Estimated by a model fitted to DFT

| Formula | Functional | Remark | Result |
|---|---|---|---|
| WC(11-20) (P-6m2) on Pd4S(110) (P-421c) | ML-estimated r2SCAN+rVV10 | - | work of separation per unit area 4.17 J/m² |
| Cr3C2(001) (Pnma) on BaTiO3(010) (Amm2) | ML-estimated r2SCAN+rVV10 | this method failed a lab check: work of separation | work of separation per unit area 1.64 J/m² |
| CuScO2(11-20) (P63/mmc) on BaWO4(001) (I41/a) | ML-estimated r2SCAN+rVV10 | - | work of separation per unit area 0.98 J/m² |
| RuB2(001) (Pmmn) on P(010) (Cmce) | ML-estimated r2SCAN+rVV10 | this method failed a lab check: work of separation | work of separation per unit area 2.85 J/m² |
| Mg2Sn(110) (Fm-3m) on YPtSb(110) (F-43m) | ML-estimated r2SCAN+rVV10 | - | work of separation per unit area 1.81 J/m² |
| CuZn(110) on NaF(001) (rock salt structure) | ML-estimated r2SCAN+rVV10 | this method failed a lab check: a work of adhesion's change between two substrates | interface separation energy 0.36 J/m² |
| Hf(0001)/LiGaO2(100) (β-NaFeO2 type) interface | ML-estimated r2SCAN+rVV10 | this method failed a lab check: a work of adhesion's change between two substrates | interface separation energy 2.71 J/m² |
| P41212 SiO2(101) on Pnma TlAgTe(001) | ML-estimated r2SCAN+rVV10 | - | work of separation per unit area 1.6 J/m² |
| Cu3Au(111)/HfO2(101) (tetragonal zirconia structure) interface | ML-estimated r2SCAN+rVV10 | this method failed a lab check: a work of adhesion's change between two substrates | interface separation energy 0.83 J/m² |
| NiSb(10-11) (P63/mmc) on PrOBr(001) (P4/nmm) | ML-estimated r2SCAN+rVV10 | this method failed a lab check: work of separation | work of separation per unit area 0.49 J/m² |
| Pnnm CrB4(101) on P-43m Cu3NbS4(100) | ML-estimated r2SCAN+rVV10 | this method failed a lab check: work of separation | work of separation per unit area 1.31 J/m² |
| Co2FeAl(110) (Fm-3m) on Pt3Si(10-1) (C2/m) | ML-estimated r2SCAN+rVV10 | - | work of separation per unit area 3.79 J/m² |
| I4/mcm KN3(112) on I-42d ZnCN2(100) | ML-estimated r2SCAN+rVV10 | - | work of separation per unit area 0.56 J/m² |
| F-43m TiPtSn(110) on Pnma Ca2Ge(011) | ML-estimated r2SCAN+rVV10 | - | work of separation per unit area 1.86 J/m² |
| Pn-3m Cu2O(110) on P63cm GdInO3(10-10) | ML-estimated r2SCAN+rVV10 | - | work of separation per unit area 1.63 J/m² |
| Fm-3m PbS(110) on Fm-3m Li2S(110) | ML-estimated r2SCAN+rVV10 | - | work of separation per unit area 0.79 J/m² |
| SrMg2Sb2(10-11) (P-3m1) on CrSBr(001) (Pmmn) | ML-estimated r2SCAN+rVV10 | - | work of separation per unit area 0.24 J/m² |
| Pm-3m NbIr3(110) on I-42d CuGaS2(101) | ML-estimated r2SCAN+rVV10 | this method failed a lab check: work of separation | work of separation per unit area 2.39 J/m² |
| Os(0001) (P63/mmc) on Ni2B(101) (I4/mcm) | ML-estimated r2SCAN+rVV10 | - | work of separation per unit area 5.2 J/m² |
| FeNi3(110) (Pm-3m) on BaMgF4(010) (Cmc21) | ML-estimated r2SCAN+rVV10 | this method failed a lab check: work of separation | work of separation per unit area 0.6 J/m² |
| P6/mmm MgB2(10-10) on I4/mcm TlInTe2(110) | ML-estimated r2SCAN+rVV10 | this method failed a lab check: work of separation | work of separation per unit area 1.5 J/m² |
| ZrSi(010) (Cmcm) on TbMg(100) (Pm-3m) | ML-estimated r2SCAN+rVV10 | - | work of separation per unit area 2.73 J/m² |
| Cu3Al(001) (Pmmn) on NiSb2(010) (Pnnm) | ML-estimated r2SCAN+rVV10 | - | work of separation per unit area 1.59 J/m² |
| NiS(11-20) (R3m) on ThP(100) (Fm-3m) | ML-estimated r2SCAN+rVV10 | - | work of separation per unit area 1.88 J/m² |